Estimates, from a fitted model

One useful number: BaSSe2 has an ML-estimated band gap E_g of 1.86 electron volts.
The ML-estimated coefficient of thermal conductivity shown by Cu1.7664Pd0.1536O0.9N0.18 is 1.9 W/mK.